Na2PaPd2S4 (space group C2/m) by ML-r2SCAN → predicted band gap Eg 0.00 eV
ordered Zr2Ga2.5Al0.5 (space group P4/m) by ML-r2SCAN → predicted band gap Eg 0.00 eV
Cs2CuH6 (space group Fm-3m) by ML-r2SCAN → predicted band gap Eg 0.00 eV
Hf3MnZn (space group C2/m) by ML-r2SCAN → predicted band gap Eg 0.00 eV